Values estimated by a neural network (not simulated directly)

glassy Ta2O5-PbO-Y2O3 (molar ratio 31.3:47.3:21.4)
functional: ML-r²SCAN with HSE06's shift
remark: a learned potential made the glass; this method failed a lab check
estimated Tauc gap: 3.94 eV

glassy Si0.82B0.1Ba0.08O0.45N0.95
functional: ML-r²SCAN with HSE06's shift
remark: a learned potential made the glass; this method failed a lab check
estimated Tauc gap: 4.63 eV

glassy Te52Sb28Ge20
functional: ML-r²SCAN with HSE06's shift
remark: a learned potential made the glass; this method failed a lab check
estimated Tauc gap: 0.51 eV

amorphous Si29Ge3Te68
functional: ML-r²SCAN with HSE06's shift
remark: a learned potential made the glass; this method failed a lab check
estimated Tauc gap: 1.10 eV

glassy Hf0.44Sc0.37Zr0.19O0.87N0.63
functional: ML-r²SCAN with HSE06's shift
remark: a learned potential made the glass; this method failed a lab check
estimated Tauc gap: 3.30 eV

glassy La2O3-Al2O3-HfO2 (molar ratio 29.7:26.6:43.8)
functional: ML-r²SCAN with HSE06's shift
remark: a learned potential made the glass; this method failed a lab check
estimated Tauc gap: 5.67 eV

amorphous Sb24Ge10S51Te15
functional: ML-r²SCAN with HSE06's shift
remark: a learned potential made the glass; this method failed a lab check
estimated Tauc gap: 1.45 eV

glassy As49Sb40Ge11
functional: ML-r²SCAN with HSE06's shift
remark: a learned potential made the glass; this method failed a lab check
estimated Tauc gap: 0.39 eV

glassy TiO2-TeO2-Nb2O5 (molar ratio 59.3:34.9:5.8)
functional: ML-r²SCAN with HSE06's shift
remark: a learned potential made the glass; this method failed a lab check
estimated Tauc gap: 3.70 eV

glassy Lu2O3-ZrO2-Ta2O5 (24.6 mol% ZrO2 and 3.5 mol% Ta2O5, balance Lu2O3)
functional: ML-r²SCAN with HSE06's shift
remark: a learned potential made the glass; this method failed a lab check
estimated Tauc gap: 5.12 eV

amorphous Ni63Y31Si6 oxide
functional: ML-r²SCAN with HSE06's shift
remark: a learned potential made the glass; this method failed a lab check
estimated Tauc gap: 4.21 eV

glassy B2O3-SrO-Nb2O5 (molar ratio 42.5:50.7:6.7)
functional: ML-r²SCAN with HSE06's shift
remark: a learned potential made the glass; this method failed a lab check
estimated Tauc gap: 4.88 eV

glassy Sb50S30In14Ge6
functional: ML-r²SCAN with HSE06's shift
remark: a learned potential made the glass; this method failed a lab check
estimated Tauc gap: 0.28 eV

glassy Hf0.68Al0.32O0.81N0.69
functional: ML-r²SCAN with HSE06's shift
remark: a learned potential made the glass; this method failed a lab check
estimated Tauc gap: 3.53 eV

glassy Hf0.53Al0.38Si0.09O0.72N0.72
functional: ML-r²SCAN with HSE06's shift
remark: a learned potential made the glass; this method failed a lab check
estimated Tauc gap: 3.67 eV

glassy Se62Sb31Mg7
functional: ML-r²SCAN with HSE06's shift
remark: a learned potential made the glass; this method failed a lab check
estimated Tauc gap: 1.47 eV

glassy Hf0.88Ba0.11Si0.01O1.49N0.26
functional: ML-r²SCAN with HSE06's shift
remark: a learned potential made the glass; this method failed a lab check
estimated Tauc gap: 4.14 eV

amorphous Si51Hf35Y14 oxide
functional: ML-r²SCAN with HSE06's shift
remark: a learned potential made the glass; this method failed a lab check
estimated Tauc gap: 6.10 eV

glassy W0.73Zr0.15Hf0.12O1.63N0.73
functional: ML-r²SCAN with HSE06's shift
remark: a learned potential made the glass; this method failed a lab check
estimated Tauc gap: 3.20 eV

amorphous Ta61Mo14Nb14Si11 oxide
functional: ML-r²SCAN with HSE06's shift
remark: a learned potential made the glass; this method failed a lab check
estimated Tauc gap: 4.27 eV

glassy Sb45S31Te19Ge5
functional: ML-r²SCAN with HSE06's shift
remark: a learned potential made the glass; this method failed a lab check
estimated Tauc gap: 0.76 eV

glassy TeO2-PbO-ZnO-La2O3 (molar ratio 44.6:32.1:19.7:3.6)
functional: ML-r²SCAN with HSE06's shift
remark: a learned potential made the glass; this method failed a lab check
estimated Tauc gap: 3.43 eV

non-crystalline Al$_{0.51}$Lu$_{0.49}$O$_x$N$_y$ (N/(N+O) = 0.5)
functional: ML-r²SCAN with HSE06's shift
remark: a learned potential made the glass; this method failed a lab check
estimated Tauc gap: 3.70 eV

glassy Se56As38Ag6
functional: ML-r²SCAN with HSE06's shift
remark: a learned potential made the glass; this method failed a lab check
estimated Tauc gap: 1.30 eV

amorphous La84Ni16 oxide
functional: ML-r²SCAN with HSE06's shift
remark: a learned potential made the glass; this method failed a lab check
estimated Tauc gap: 4.26 eV

amorphous Si61B39 oxynitride with 80% N
functional: ML-r²SCAN with HSE06's shift
remark: a learned potential made the glass; this method failed a lab check
estimated Tauc gap: 4.46 eV

glassy MgO-BaO-TiO2 (molar ratio 40:40:20)
functional: ML-r²SCAN with HSE06's shift
remark: a learned potential made the glass; this method failed a lab check
estimated Tauc gap: 4.60 eV

amorphous Hf33Zn31Ti22Mo14 oxide
functional: ML-r²SCAN with HSE06's shift
remark: a learned potential made the glass; this method failed a lab check
estimated Tauc gap: 3.95 eV

glassy In0.86La0.14O1.02N0.32
functional: ML-r²SCAN with HSE06's shift
remark: a learned potential made the glass; this method failed a lab check
estimated Tauc gap: 1.99 eV

amorphous C oxynitride with 80% N
functional: ML-r²SCAN with HSE06's shift
remark: a learned potential made the glass; this method failed a lab check
estimated Tauc gap: 3.69 eV

glassy B2O3-P2O5-La2O3-SrO (molar ratio 45.9:21.6:12.6:19.8)
functional: ML-r²SCAN with HSE06's shift
remark: a learned potential made the glass; this method failed a lab check
estimated Tauc gap: 6.90 eV

glassy TiO2-doped SiO2 (13 mol% TiO2)
functional: ML-r²SCAN with HSE06's shift
remark: a learned potential made the glass; this method failed a lab check
estimated Tauc gap: 5.14 eV